These notes report only estimates from a machine-learned model of what the named methods would give, not calculations or measurements. Some random noise has been added.

For the Ru_i defect attached to a dopant-vacancy complex of composition Ge3V in silicon, the trapping energy (energy released when the neutral cluster binds one more neutral interstitial) expected from surrogate HSE06 is about 3.8 eV.
Based on surrogate HSE06, the defect-defect binding energy for a complex of the Ag-on-Ge substitution and Pd occupying one Si site at nearest-neighbour separation in SiGe, ordered as zinc blende (the real alloy is random) (remark: all defects neutral) is estimated at 0.67 eV.
Estimated relaxed work of separation (cost per unit area of detaching the film, with the impurity on the more favourable face) for Zn(0001) on C-ended tungsten carbide-type WC(0001) with an amount of C equivalent to 0.44 ML where the two meet (remark: this method has passed no lab check, and failed one on pairs that react) (surrogate r2SCAN+rVV10): 0.9 J/m².
[surrogate HSE06] The binding energy (cost of moving the two defects far apart, all species neutral) for a single Ti interstitial paired with Si at a site normally held by Se at nearest-neighbour distance in zinc-blende ZnSe is 4.3 eV.
